Neural-network predictions for possibly hypothetical materials.

Calculations on bilayer PdAlCl4 with ML-r2SCAN+rVV10 (remark: this method failed a lab check) yield a work of separation of 0.192 J/m².

With ML-r2SCAN+U, we obtain for O3Ta2 (No. 182) a bulk modulus of 237 GPa.

Calculations on Ti4ZnCo2 (Cmcm) with ML-r2SCAN yield a shear modulus of 66 GPa.

With ML-r2SCAN, we obtain for the (001) surface of FeVW (No. 129) a surface energy of 2.70 J/m².

Calculations on ordered K1.5Na0.5UTe3 (No. 12) with ML-HSE06 yield a predicted band gap of 1.76 eV.

With ML-r2SCAN+rVV10, we obtain for P63/mmc Hf(0001) on Fm-3m GeTe(110) (remark: this method failed a lab check) a work of separation of 2.61 J/m².

Calculations on AgSiV6 (No. 200) with ML-r2SCAN yield a formation energy of -0.12 eV per atom.

Calculations on a-Ta–Nb–Sr–O (22.5 at.% Ta, 4.2 at.% Nb, 3.3 at.% Sr and 70 at.% O) with ML-r2SCAN+rVV10 (remark: a learned potential made the glass) yield a Young's modulus of 83 GPa.

Calculations on Al9Ga4Pd4Sc2Zn8 (No. 10) with ML-r2SCAN yield a plasma frequency of 3.98 eV.

With ML-r2SCAN, we obtain for Pd2Pt2Zn (No. 11) a plasma frequency of 4.02 eV.

Calculations on the Ir–Ti antisite pair in Cr2Ir3Ti (No. 141) (charge: 0) with ML-r2SCAN yield an energy to exchange two nearby atoms of 1.28 eV.

Calculations on the K–In antisite pair in InKMgP2 (No. 12) (charge: 0) with ML-r2SCAN yield an energy to exchange two nearby atoms of 2.11 eV.

Calculations on H_i in gallium fluoride (No. 63) with ML-r2SCAN with HSE06 band edges (remark: further charges may be stable) yield a transition level above valence band (0/-1) of 6.63 eV.

Calculations on monolayer α-In2Se3 (tetrahedral In down) on Mg(0001) with ML-r2SCAN+rVV10 yield a unrelaxed work of separation of 1.00 J/m².

Calculations on P-6m2 WN(10-12) on I4/mmm SrS2(001) with ML-r2SCAN+rVV10 with HSE06 band edges (remark: this method failed a lab check) yield an electron barrier of 1.95 eV.

Calculations on Mg_Cu in CuIn2PS2 (No. 119) with ML-r2SCAN with HSE06 band edges (remark: further charges may be stable) yield a transition level above valence band (+1/0) of 0.93 eV.

With ML-r2SCAN, we obtain for B2HgS4 (No. 82) an electronic permittivity by r2SCAN of 6.83.

With ML-HSE06+SOC, we obtain for the Ge0.25Si0.75/Ge0.34375Si0.65625 heterojunction on Si0.5Ge0.5(001) (remark: this method failed a lab check) an electron barrier from the first layer into the second of 0.09 eV.

Calculations on Sc4Cu4Bi2O13 (R3) with ML-r2SCAN (remark: without LO-TO splitting) yield a highest zone-center phonon of 655 cm⁻¹.

With ML-HSE06+SOC, we obtain for the GaAs/Ga0.5625Al0.4375As heterojunction on Ge(001) (remark: this method failed a lab check) an electron barrier from the first layer into the second of 0.35 eV.

Calculations on the (001) surface of copper tantalum telluride (No. 121) with ML-r2SCAN+rVV10 yield a surface energy of 0.41 J/m².

Calculations on the (001) surface of Sc2GeSe5 (P1) (from the bulk band edges) with ML-HSE06 yield an ionization energy of 6.22 eV.

With ML-r2SCAN+rVV10, we obtain for the (100) surface of Br3Cl6In2RhTl2 (No. 14) an ionization energy of 6.34 eV.

Calculations on Tl(0001) on top of B-type pentoxide-type Ta2O5(110) with ML-r2SCAN+rVV10 (remark: this method failed a lab check) yield a work of separation of 0.62 J/m².